# Learned estimates of DFT results for materials that may not exist

Calculations on orthorhombic Ba$_{3}$ScNi$_{3}$ in Pmm2 with ML-r2SCAN yield a formation energy from the elements of 0.0 eV/atom.